According to ML-r2SCAN, Mg2Ag6Sn in P-31m has a predicted VBM–CBM gap of 0.00 eV.

At the ML-r2SCAN+rVV10 level, As2 Ga1 Na1 Rb2 in Ibam, no. 72 shows a predicted VBM–CBM gap of 1.29 eV.